We used a machine-learned model to estimate what the named method would give for every value below; these are not calculations or measurements. Some random noise has been added.

Going by ML-HSE06, the neutral binding energy (referenced to the two isolated neutral defects, positive if pairing is favoured) for the first-neighbour pair formed by a single Mg atom replacing Ga and the Ru_Ga substitutional defect in GaP should be -0.2 eV.
In ML-r2SCAN+rVV10, the work of adhesion (energy per area to part the interface into relaxed surfaces, leaving the impurity where the energy is lower) associated with a film of TiN(001) on Ta-ended 211 MAX-type Ta2AlC(0001) with an amount of C equivalent to 0.14 ML at the interface (remark: this method has passed no lab check, and failed one on pairs that react) is 2.4 J/m2.
System: W(110) deposited over 2.0e14 F atoms per square centimetre on rock salt-type TiN(110) (remark: this method has passed no lab check, and failed one on pairs that react); functional: ML-r2SCAN+rVV10; relaxed separation work: 2.6 J/m².
Based on ML-r2SCAN, the bulk-to-interface segregation energy for Te at a site normally held by Si at the junction of Sr and Si(111) (remark: an idealized interface) is estimated at about -2.0 eV.
Turning to C54-type TiSi2(010) covered first with a sheet density of 1.1e15 B atoms per cm² and then with Ta(110) (remark: not checked against measurements), the ML-r2SCAN relaxed film-substrate work of separation amounts to 4.0 J/m².
ML-HSE06 predicts the binding energy for monolayer MoTe2 with F at a site normally held by Mo sitting right next to F substituting for Mo (remark: all defects neutral) to be 1.61 eV.
The short answer is that the ML-HSE06 binding energy (drop in energy from two distant neutral defects to one neutral pair) for substitutional Si on the O site and substitutional Sr on the La site in adjacent positions in the hexagonal La2O3 lattice is 1.1 eV.
Applied to Ru(0001) in contact with tugarinovite-type MoO2(010) across an interface containing 1.1e15 H atoms per square centimetre (remark: this method has passed no lab check, and failed one on pairs that react), ML-r2SCAN+rVV10 gives the impurity-modified work of separation as 1.24 J/m2.
For a system consisting of zinc-blende ZnTe containing the N interstitial and the Sb-on-Te substitution as nearest neighbours, the ML-HSE06 pairing energy (isolated neutral defects minus neutral pair, positive if bound) is about 1.3 eV.
The ML-HSE06 functional places the defect-defect binding energy for the Zn-on-In substitution as a nearest neighbour of interstitial Cu in InGaAs2 (P-4m2) (remark: all defects neutral) at 0.79 eV.
The ML-HSE06 number for the binding energy (energy released when two neutral defects form a neutral pair) of Pd at a site normally held by Ge and one Li atom in place of a host Ge atom in adjacent positions in the SiGe, ordered as zinc blende (the real alloy is random) lattice is 0.94 eV.
We consider the Al3Sc(111)-on-WSi-ended W5Si3-type W5Si3(110) interface carrying 1/4 ML of Mg (remark: not checked against measurements), for which the ML-r2SCAN relaxed separation work is 1.6 J/m².
In ML-r2SCAN, the segregation energy (best interface site versus semiconductor bulk, negative values favour pile-up) associated with a single Pt interstitial where Mo3Si meets Si(110) (remark: an idealized interface) is -3.3 eV.
For a system consisting of Ca(111) deposited over S at a coverage of 0.43 ML on Al-ended 211 MAX-type V2AlC(0001) (remark: not checked against measurements), the ML-r2SCAN relaxed separation energy per unit area is about 1.70 J/m².
